Machine-learning estimates, not calculations

{"compound": "PaN(111)/SrO(100) interface", "method": "ML-estimated r2SCAN+rVV10", "remark": "this method failed a lab check: work of separation", "interfacial work of separation [J/m^2]": 1.06}